Surrogate-model predictions

We ran ML-r²SCAN on the (112̄6) surface plane of AsGaSi (space group #160) and found that its surface energy is 1.0 J/m^2.
We ran ML-r²SCAN on N₈PZr₇ (space group #225) and found that its bulk elastic modulus is 223 GPa.